Estimates from a network trained on simulations for known or invented materials

When Ce3Pt3Zn in Cmcm is calculated with ML-DFT (r2SCAN), the small-sphere absorption in water over the 400–700 nm range is 19.7 μm²/μm³.
We ran ML-r²SCAN+rVV10 on KSn4Se8 in R-3m and found that its small-sphere absorption in water over the 400–700 nm range is 4.76 μm²/μm³.
We ran ML-DFT (r2SCAN) on CuNi12B5 in Immm and found that its small-sphere absorption in water over the 400–700 nm range is 17.8 μm²/μm³.
We ran ML-DFT (r2SCAN) on Bi3In8Ba3 in Immm and found that its small-sphere absorption in water over the 400–700 nm range is 13.7 μm²/μm³.
We ran ML-DFT (r2SCAN) on Mg5LaSr4 in P4/mmm and found that its small-sphere absorption in water over the 400–700 nm range is 31.5 μm²/μm³.
We ran ML-DFT (r2SCAN) on Sn5Ni2Ga9La3Ra6 in Cmmm and found that its small-sphere absorption in water over the 400–700 nm range is 15.6 μm²/μm³.
We ran ML-DFT (r2SCAN) on TaMgRu2O6 in Fm-3m and found that its small-sphere absorption in water over the 400–700 nm range is 6.94 μm²/μm³.
When Bi4Zr in I-42m is calculated with ML-r²SCAN+rVV10, the small-sphere absorption in water over the 400–700 nm range is 11.1 μm²/μm³.
When AuTi2ScN in P4/mmm is calculated with ML-DFT (r2SCAN), the small-sphere absorption in water over the 400–700 nm range is 16.6 μm²/μm³.
When Ga2Pd5La in Immm is calculated with ML-DFT (r2SCAN), the small-sphere absorption in water over the 400–700 nm range is 16.3 μm²/μm³.
When La2Pt2Si in Immm is calculated with ML-DFT (r2SCAN), the small-sphere absorption in water over the 400–700 nm range is 16.8 μm²/μm³.
When Ga3Ru2La3 in C2/m is calculated with ML-DFT (r2SCAN), the small-sphere absorption in water over the 400–700 nm range is 14.9 μm²/μm³.